compound & space group & theory & bulk modulus [GPa] \\
\hline
Sr4LaYTe5S2 & R3c & ML-r²SCAN+rVV10 & 45 \\